# Estimates from a network trained on simulations for possibly hypothetical materials (not calculations)

compound, space group, case, theory, remark, result
crystalline Si3ScN4 on amorphous HfO2, -, -, ML-r²SCAN, a learned potential made the glass; this method failed a lab check, effective workfunction Φ_eff 3.68 eV
Ru3Ge4, I4/mmm, -, ML-PBEsol, -, modulus of rigidity (G) 92 GPa
NaAuI4, P21/c, -, ML-HSE06, -, electronic part of the relative permittivity (εel) 6.32
CuV13Mo14O77, R3, "Cu–V exchange defect, charge: 0", ML-r²SCAN, -, formation energy of a pair of neighbouring anti-site defects 1.41 eV